Calculated results with some random noise added

baddeleyite-type HfO$_{2}$, Nb–Ca defect pair (Nb$_{Hf}$–Ca$_{Hf}$) by approximate HSE06 => complex binding energy (positive if bound) for Ca$_{Hf}$′′ + Nb$_{Hf}^{×}$ -> (Ca$_{Hf}$–Nb$_{Hf}$)′′ 0.37 eV